Estimates, from a fitted model

Columns: ML-estimated lattice parameter a [Å]; ML-estimated shear modulus [GPa]; ML-estimated highest Γ-point phonon frequency [cm⁻¹]; ML-estimated Debye temperature θ_D [kelvins]; ML-estimated atomic volume Ω [Å³]
tetragonal ZrRh2 (I4/mmm): 6.170, 80, 264, 332, 15.98
cubic Mg3V2Ir3O12 (Ia-3d): 9.86, 58, 776, 410, 10.87
cubic Ca0.74Sr0.26F2 (Fm-3m): 5.962, 39, 367, 459, 14.29
Ca3BPO3 (P63/mmc): 4.759, 45, 1250, 497, 16.37
hexagonal Zr8.996Sn2.944P0.02Pd1.04 (P63/m): 8.41, 52, 243, 287, 22.0
rhombohedral CuV0.71Cr0.29O2 (R-3m): 3.321, 54, 724, 435, 10.91
tetragonal Ca3Co29P10Pt4 (P4/nmm): 9.48, 75, 426, 378, 12.38
cubic TbSc2 (Fd-3m): 5.141, 27, 202, 249, 27.2
rhombohedral Ca2Ce3SiF3 (R3): 7.34, 29, 332, 272, 23.4
KCs2FeF6 (Fm-3m): 9.31, 17, 494, 257, 18.53
cubic LiSr4(GaN2)3 (Im-3m): 7.20, 58, 746, 417, 14.97
tetragonal Cs3MnCl7 (P4/mbm): 10.00, 5.6, 344, 137, 31.5
La2InVO7 (Fd-3m): 9.84, 55, 798, 401, 13.78
tetragonal Y2LuClO4 (P4/mmm): 4.338, 45, 640, 363, 16.06
Ho0.0492Al0.1148Ge0.832Ni3.004 (Pm-3m): 4.102, 80, 319, 432, 11.62
LaBiO3 (P-3m1): 5.542, 36, 572, 269, 16.47
tetragonal LiIrAu4 (I4/mcm): 6.255, 41, 269, 193, 15.73
tetragonal Sr0.5Eu0.5Fe2P2 (I4/mmm): 3.995, 60, 402, 374, 16.52
hexagonal Zn0.91Li0.09O (P63mc): 3.399, 42, 620, 425, 11.93
tetragonal Ni2MnIn0.56Pt0.44 (I4/mmm): 5.218, 57, 266, 300, 13.45
cubic Cl3Ni (Im-3): 6.38, 16, 369, 254, 20.7
cubic Au0.98Pd0.02 (Fm-3m): 5.774, 28, 148, 166, 16.89
tetragonal BaY0.6Eu0.4Mg2O5 (P4/nmm): 6.51, 65, 683, 452, 13.35
cubic MgCo3 (Pm-3m): 3.688, 52, 310, 374, 12.74
hexagonal LiCo6Si6 (P6/mmm): 5.504, 110, 486, 608, 11.69
NbAl2 (P63/mmc): 4.838, 90, 427, 530, 16.01
cubic Ag12Bi4S13 (I-43m): 10.50, 9, 311, 132, 22.2
hexagonal Ba3YBi3O9 (P63cm): 8.40, 31, 658, 255, 18.49
hexagonal NbSb3Zr5 (P63/mcm): 8.38, 62, 268, 291, 21.4
cubic Ce0.9Y0.1O1.885 (Fm-3m): 5.696, 80, 517, 457, 13.45
AlLaRu (P-62m): 7.73, 33, 332, 232, 20.8
cubic AgSn0.2Sb0.8Se2 (Fm-3m): 6.35, 18, 195, 179, 24.3